According to ML-r2SCAN+rVV10, Fm-3m PbSe(110) on P63mc ZnO(11-20) (remark: this method failed a lab check) has a separation work of 0.72 J m-2. At the ML-HSE06 + spin-orbit coupling level, In0.25Al0.75As0.875P0.125/In0.4375Ga0.5625As on In0.9375Ga0.0625P(001) (remark: this method failed a lab check) shows a band offset VBM(In0.25Al0.75As0.875P0.125) − VBM(In0.4375Ga0.5625As) of -0.38 eV. According to ML-r2SCAN, the (Al_Ir + Ir_Al) defect complex in cubic AlIr in Pm-3m, #221 (charge: 0) has a formation energy of a pair of neighbouring anti-site defects of 4.41 eV. According to ML-r2SCAN+rVV10 with HSE06 band edges, As on Al's site in AlAsSe3 in C2/m (in the growth that favours it most) (remark: further charges may be stable) has a defect formation energy E^f for a mid-gap Fermi level of 0.13 eV. According to ML-r2SCAN+rVV10, the (110) face of cubic MgPb3S4 in I-43m, #217 has a surface energy σ of 0.44 J m-2. At the ML-r2SCAN and HSE06 level, MgCuGe4O10 in C2/c shows an ε(0) of 7.7. At the ML-r2SCAN+rVV10 level, a bilayer of GeS (remark: this method failed a lab check) shows an interfacial work of separation of 0.461 J m-2. At the ML-r2SCAN+rVV10 level, amorphous Hf62Ni38 oxide (remark: a learned potential made the glass) shows a formation energy per atom of -3.18 eV/atom. At the ML-r2SCAN level, Ga16.6Sn13.7Hf5.8O63.9 glass (remark: a learned potential made the glass) shows a zero-frequency dielectric constant of 14.0. At the ML-r2SCAN+rVV10 level, the (102) face of orthorhombic BiNb6Sb in Fmmm, #69 shows a surface energy σ of 1.93 J m-2. At the ML-r2SCAN with HSE06 band edges level, silicon(001) covered by Mo8P5 (remark: this method failed a lab check) shows a Schottky barrier height for electrons of 0.54 eV. According to ML-HSE06, rhombohedral As3Ca3La in R3c, #161 has an ion-clamped dielectric constant of 9.5. At the ML-r2SCAN+rVV10 level, triclinic As2OSe2 in P-1, #2 shows an electron band mass of 0.47 m_e. According to ML-r2SCAN+rVV10, Sr2Au3ZnFe4 in P-4m2 has a K0 of 83 GPa. At the ML-r2SCAN level, trigonal PtS6Ta2 in P-3m1, #164 shows a ΔHf of -0.94 eV/atom. According to an ML model of a learned potential, GeAsSeS glass (atomic ratio Ge:As:Se:S = 14:21:10:55) has a mass density ρm of 2.91 g cm⁻³.